crystal; space group; system; method; migration energy barrier [eV]
Mg2CdSSe2; Cmc21; Mg migration by the vacancy mechanism, charge: 2, path: the easiest; ML-r2SCAN+rVV10 on a learned potential's paths; 0.8
TiPdCu2; Pmmn; Ti migration by the vacancy mechanism, path: the easiest; ML-r2SCAN on a learned potential's paths; 1.1
orthorhombic Y₂CoIrGa; Imm2; V(Y) migration, path: the easiest; ML-r2SCAN on a learned potential's paths; 1.0
LiAt·H2O; Cmcm; Li migration by the interstitial mechanism, charge: 1, path: the easiest; ML-r2SCAN on a learned potential's paths; 0.2
monoclinic BaCe(PO₄)₂ (barium cerium(IV) phosphate); C2/c; phosphorus interstitial migration, ion charge: 2, path: the easiest; ML-r2SCAN on a learned potential's paths; 1.1
Li7AsN4; P42/nmc; As migration by the interstitial mechanism, charge: 2, path: the easiest; ML-r2SCAN on a learned potential's paths; 0.8
orthorhombic BaInScTe₂Se; Cmcm; indium interstitial migration, ion charge: 1, path: the easiest; ML-HSE06 on a learned potential's paths; 0.3
cubic PdRh₃; Fm3̄m; palladium interstitial migration, path: the easiest; ML-r2SCAN on a learned potential's paths; 0.4